Neural-network predictions for real and hypothetical materials.

Fe$_5$La$_3$O$_{14}$Pu (space group I4/mmm), neutral iron vacancy ($\mathrm{V_{Fe}}$), Fe-rich / ML-DFT-r2SCAN / formation energy: 5.0 eV
Pt3Si (space group C2/m), neutral Pt vacancy, Pt-rich / ML-DFT-r2SCAN / formation energy: 0.8 eV
BaSc$_2$Se$_4$ (space group I$\bar{4}$), neutral selenium vacancy ($\mathrm{V_{Se}}$), Se-rich / ML-r2SCAN+rVV10 / formation energy: 4.3 eV
F$_3$KMg (space group Pm$\bar{3}$m), neutral fluorine vacancy ($\mathrm{V_{F}}$), F-rich / ML-r2SCAN+U / formation energy: 7.4 eV
tetragonal K1 Mg1 Na1 Se4 Sn1 (space group P422), neutral Va_Se defect, Se-rich / ML-HSE06+D3 / formation energy: 1.8 eV
HfSiTa (space group P$\bar{6}$2m), neutral hafnium vacancy ($\mathrm{V_{Hf}}$), Hf-rich / ML-DFT-r2SCAN / formation energy: 3.9 eV
AuGaLa (space group Pnma), neutral gold vacancy ($\mathrm{V_{Au}}$), Au-rich / ML-DFT-r2SCAN / formation energy: 2.1 eV
GeN$_6$Sc$_3$Ti$_2$Zr$_3$ (space group R$\bar{3}$m), neutral germanium vacancy ($\mathrm{V_{Ge}}$), Ge-rich / ML-DFT-r2SCAN / formation energy: 1.4 eV
Ta3Ga2 (space group P4/mbm), neutral Ta vacancy, Ta-rich / ML-DFT-r2SCAN / formation energy: 3.3 eV
Mg$_{26}$S$_{27}$Zn (space group F$\bar{4}$3m), neutral magnesium vacancy ($\mathrm{V_{Mg}}$), Mg-rich / ML-r2SCAN+rVV10 / formation energy: 6.3 eV
GdNi$_3$ (space group P6$_3$/mmc), neutral nickel vacancy ($\mathrm{V_{Ni}}$), Ni-rich / ML-DFT-r2SCAN / formation energy: 0.9 eV
Ca$_4$LaO$_5$ (space group I4), neutral oxygen vacancy ($\mathrm{V_{O}}$), O-rich / ML-r2SCAN+rVV10 / formation energy: 7.0 eV